Machine-learning estimates, not calculations

Q: What does estimated r2SCAN give for Ru migration by the vacancy mechanism in SiC (F-43m) (3C, on Si's site, paired with a vacancy of Si, charge +4)?
A: The kinetic barrier to long-range diffusion is 5.77 eV.

Task: estimate the estimated HSE06 result for the 1NN complex of the Cu_i defect with one Ta atom in place of a host Al atom in α-Al2O3.
Answer: binding energy (attraction positive) for Ta_Al(-1) + Cu_i(-1) → Ta_Al–Cu_i(-2) 1.94 eV

Task: estimate the estimated HSE06 result for the Br_O-S_O pair in monoclinic HfO2.
Answer: energy lowering upon pairing, Br_O(+1) + S_O(0) → Br_O–S_O(+1) 0.49 eV

Q: What does ML-estimated HSE06 give for Ta on Ga's site next to a vacancy of Ga in zinc-blende GaAs?
A: The binding energy (positive if they attract) (Ta_Ga(+2) + v_Ga(-1) → Ta_Ga–v_Ga(+1)) is 0.9 eV.

Task: estimate the ML-estimated HSE06 result for Cu on Si's site next to interstitial C in diamond cubic Si (Fd-3m).
Answer: binding energy with pair and constituents neutral 1.65 eV

Task: estimate the ML-r2SCAN result for interstitial gold diffusion in SiO2 (P3221) (α-quartz, charge 0).
Answer: long-range migration barrier 0.28 eV

Q: What does ML-HSE06 give for Se on O's site next to Ti on Si's site in hafnon, HfSiO4?
A: The Fermi-level-dependent binding energy at the conduction band's bottom is 0.4 eV.

Task: estimate the ML-r2SCAN result for Au(i) [+3] in wurtzite ZnO.
Answer: long-range migration barrier 1.28 eV